Values estimated by a neural network for possibly hypothetical materials (not simulated directly).

Calculations on Sc5Ni4Ag(201) surface (P4/mmm) with an ML model of the study of adsorption in HSE06 (starting from r2SCAN's structures) yield a HSE06 ΔE_ads(H) of -0.90 eV.

With ML-RPBE, we obtain for Ho3Mn6Si2(110) surface (Im-3m) a ΔE_N (RPBE) of -2.25 eV.

With an ML model of the study of adsorption in HSE06+D4 (starting from r2SCAN's structures), we obtain for the (112) surface of YIrAl5 (P4/mmm) a chlorine adsorption energy E_ads at the HSE06-D4 level of -2.26 eV.

With ML-r2SCAN, we obtain for the (001) surface of SrPdGe (P4/nmm) an energy of adsorption of H2O (r²SCAN meta-GGA) of -0.71 eV.

With ML-RPBE, we obtain for Ti2NbTc3(001) surface (Cmmm) a ΔE_N (RPBE) of -1.78 eV.

With ML-r2SCAN, we obtain for NbAu3(111) surface (Pm-3m) an energy of adsorption of NH3 (r²SCAN meta-GGA) of -1.23 eV.

Calculations on Zr3Pt2(111) surface (P4/mbm) with ML-BEEF-vdW, on RPBE's structures yield an adsorption energy ΔE_Cl calculated with the BEEF-vdW functional of -2.67 eV.

With ML-RPBE, we obtain for Ta7O8(212) surface (P-1) a RPBE Ead(CH3) of 0.25 eV.

With an ML model of the study of adsorption in HSE06 (starting from r2SCAN's structures), we obtain for GaHf4S8(0001) surface (R-3m) a HSE06 ΔE_ads(Cl) of 0.02 eV.

With ML-RPBE, we obtain for the (10-11) surface of ZrCr6P4 (P-6m2) a RPBE Ead(CH3) of 0.05 eV.

Calculations on Hf6Zr3O(010) surface (Cmc21) with ML-r2SCAN yield a r²SCAN adsorption energy of H of -1.15 eV.

Calculations on Zr2Ni3Al(10-11) surface (P63/mmc) with ML-r2SCAN yield a r²SCAN adsorption energy of O of -2.62 eV.

With ML-RPBE, we obtain for Y2MnC4(010) surface (Ibam) a ΔE_O (RPBE) of -0.83 eV.

With ML-r2SCAN, we obtain for In4SnTe4(100) surface (I-4) a r²SCAN adsorption energy of F of -0.37 eV.

With ML-r2SCAN, we obtain for the (110) surface of Mg2Pt9Sb (P4/mmm) a r²SCAN adsorption energy of S of -2.00 eV.

With ML-r2SCAN, we obtain for FeIr3(100) surface (Pm-3m) a r²SCAN adsorption energy of H of -0.66 eV.

With ML-BEEF-vdW, on RPBE's structures, we obtain for Cd9Si3Sn3Ir4(20-1) surface (C2) an adsorption energy ΔE_H calculated with the BEEF-vdW functional of -0.26 eV.

With ML-RPBE, we obtain for the (110) surface of AuZn (Pm-3m) a ΔE_O (RPBE) of 1.04 eV.

With ML-r2SCAN, we obtain for SrCu9Ge4(112) surface (I4/mcm) an energy of adsorption of NH3 (r²SCAN meta-GGA) of -1.00 eV.

With an ML model of the study of adsorption in HSE06+D4 (starting from r2SCAN's structures), we obtain for LaNdO3(0001) surface (P-3m1) a HSE06-D4 adsorption energy of OH of 1.66 eV.

Calculations on TiSi15C16(110) surface (I-43m) with an ML model of the study of adsorption in HSE06 (starting from r2SCAN's structures) yield a HSE06 ΔE_ads(O) of -0.18 eV.

With ML-r2SCAN, we obtain for BaLa(BO3)2(02-21) surface (R-3) a r²SCAN adsorption energy of O of 2.49 eV.

Calculations on RhPt2Ge4(001) surface (C2/m) with an ML model of the study of adsorption in HSE06 (starting from r2SCAN's structures) yield a HSE06 ΔE_ads(H) of -0.21 eV.

With an ML model of the study of adsorption in HSE06+D4 (starting from r2SCAN+rVV10's structures), we obtain for Cu2CdGeTe4(102) surface (I-42m) a hydrogen adsorption energy E_ads at the HSE06-D4 level of -0.36 eV.

With an ML model of the study of adsorption in HSE06+D4 (starting from r2SCAN's structures), we obtain for scheelite hafnium germanate(001) surface a HSE06-D4 adsorption energy of CO of -0.53 eV.

Calculations on Zr4CuAl(001) surface (P4/mcc) with ML-r2SCAN yield an energy of adsorption of CO (r²SCAN meta-GGA) of -3.54 eV.

Calculations on V2Ru3Ga3(103) surface (Immm) with ML-RPBE yield a RPBE Ead(CO) of -1.81 eV.

With ML-r2SCAN, we obtain for the (210) surface plane of palladium(II) selenide (PdSe) (P42/m) an energy of adsorption of OH (r²SCAN meta-GGA) of 0.56 eV.

With an ML model of the study of adsorption in HSE06 (starting from r2SCAN's structures), we obtain for the (221) surface plane of yttrium antimonide (YSb) (Fm-3m) a HSE06 ΔE_ads(H) of 0.61 eV.

Calculations on the (001) surface of AgMgTi6Se12 (C2/m) with ML-RPBE yield a RPBE Ead(OH) of -0.03 eV.

Calculations on ordered NiGe0.75Si0.25(20-1) surface (P21/m) with ML-RPBE yield a ΔE_H (RPBE) of -0.33 eV.

Calculations on the (110) surface plane of zirconium dioxide (ZrO2) (P42/mnm) with an ML model of the study of adsorption in HSE06+D4 (starting from r2SCAN+rVV10's structures) yield a HSE06-D4 adsorption energy of CO of -0.53 eV.